Estimates, from a fitted model

# ML-estimated thermal conductivity [W/(cm K)]; ML-estimated Debye temperature [kelvins]; ML-estimated melting point [K]
Sc5Y3Pt3O18 0.0341 460 2101
InP0.9Sb0.1 0.140 290 1186
Cu3VS3.88Te0.12 0.0371 300 1321
GeCO3 0.078 270 564
Ru0.96Fe0.04S1.92 (space group Pa-3) 0.165 540 1844
Y3B5O12 0.105 760 1792
Al5Ho3Se12 0.0127 250 1387
CuSnO2 0.0487 300 1263
Au3GaS4 0.0168 170 942
palladium monocarbide 0.264 350 1426
Zr0.9Y0.1O1.926 0.0293 550 2374
CsGe2Br5 0.00427 130 552
MnGeS3 0.0275 260 1114
Ga2Os 0.077 410 1671
potassium thioarsenite 0.0112 210 868
SrMnBiSe3H 0.0078 180 1066
Mg1.13Bi0.7Sb0.3 (space group P63/mmc) 0.0188 170 839
K0.5Rb0.5Pb2Cl5 0.00441 150 740
BaOSbSe 0.0123 210 1268
Nb4SiO4 0.129 530 2100
In4Hf3S14 (space group C2/c) 0.0159 230 1331
SrAs2Si 0.0355 250 1465
Zr0.82Sm0.18O1.926 0.0185 530 2416
Sr2ScMoO6 0.0347 510 2284